ML estimates for possibly hypothetical materials

Calculations on RbK3PO3N (P213) with ML-r2SCAN, quasi-harmonic to first order yield a mean linear thermal expansion at 300 K by r2SCAN of 25 10⁻⁶/K.

With ML-r2SCAN+rVV10, we obtain for amorphous P30S38La32 (remark: a learned potential made the glass) a density of 4.9 g/cm³.

Calculations on a film of orthorhombic RuB2(100) on cubic CdS(110), coincidence cell 3 with ML-r2SCAN+rVV10 with HSE06 band edges (remark: this method failed a lab check) yield an electron barrier of 0.0 eV.

With ML-DFT-r2SCAN, we obtain for an amorphous SiO2/HfO2 stack with an oxide layer whose cations are 75% beryllium and 25% phosphorus (remark: a learned potential made the glass; this method failed a lab check; the HfO2 is largely crystalline) a threshold shift of 0.02 V.

With ML-DFT-HSE06, we obtain for a (101) slab of Li2ZrCl6 (P42/mnm) (from the bulk band edges) an ionization energy of 8.5 eV.

With ML-r2SCAN+rVV10, we obtain for amorphous 67Bi2O3–33Ta2O5 (mol%) (remark: a learned potential made the glass) a Young's modulus of 58 GPa.

With ML-DFT-r2SCAN, we obtain for a SnTi electrode on amorphous Al2O3, with 4.5 O/nm² at the interface (remark: a learned potential made the glass; this method failed a lab check) an effective work function of 4.3 eV.

Calculations on 1L ZrS2/TiSe2 with ML-r2SCAN+rVV10 with HSE06 band edges (remark: this method failed a lab check) yield an electron barrier of 0.5 eV.

With ML-DFT-r2SCAN, we obtain for a neutral S vacancy in BeZn3S4 (P-43m) (S-rich) a formation energy of 3.9 eV.

With ML-DFT-r2SCAN, we obtain for Cu6Ge5 (I4/mmm) a formation energy of 0.2 eV/atom.

With ML-DFT-r2SCAN, we obtain for the (20-1) surface of Y3ZnAl3 (C2/m) a surface energy of 1.0 J/m2.

With ML-DFT-r2SCAN, we obtain for SmTi2Ir2 (I4/mmm) a plasma frequency of 3.5 eV.

Calculations on La3In/α-Ga2O3(0001) with ML-r2SCAN with HSE06 band edges (remark: this method failed a lab check) yield an electron barrier of 0.0 eV.

Calculations on PrAl3S3N2Cl13 (Pmma) with ML-DFT-HSE06 (remark: 4f levels left out) yield an estimated band gap of 1.9 eV.

With ML-r2SCAN, from the Fermi surface, we obtain for BaTaC2 (R-3m) a mean plasma frequency of 4.2 eV.

With ML-DFT-r2SCAN, we obtain for TiCo6Al (P4/mmm) a shear modulus of 75 GPa.

Calculations on a neutral V vacancy in CaGeVO4 (Pnma) (V-rich) with ML-r2SCAN+U yield a formation energy of 1.5 eV.

With ML-r2SCAN+rVV10, we obtain for amorphous Zr54Ti36Bi10 oxide (remark: a learned potential made the glass) a density of 5.4 g/cm³.

Calculations on Mg2AgGa3 (Fmmm) with ML-DFT-r2SCAN yield a formation energy of -0.1 eV/atom.

Calculations on Ca4Mg2Te3S3 (P63/mmc) with ML-r2SCAN+rVV10 yield a formation energy of -1.9 eV/atom.

Calculations on the interface of AlGaP (Al content 75%) with GaAsP (P content 68.75%) on GaAs0.375P0.625(001) with ML-HSE06+SOC (remark: this method failed a lab check) yield an electron barrier from the first layer into the second of 0.5 eV.

With ML-DFT-r2SCAN, we obtain for SrFe2AsP (I4mm) a plasma frequency of 1.1 eV.

With ML-DFT-r2SCAN, we obtain for an AuBa electrode on amorphous SiO2 (remark: a learned potential made the glass) a unrelaxed work of separation of 1.9 J/m².

With ML-HSE06+SOC, we obtain for the interface of In0.3125Ga0.6875As0.25P0.75 with Zn0.9375Mg0.0625S0.1875Se0.8125 on InAs0.5P0.5(001) (remark: this method failed a lab check) an electron barrier from the first layer into the second of 0.2 eV.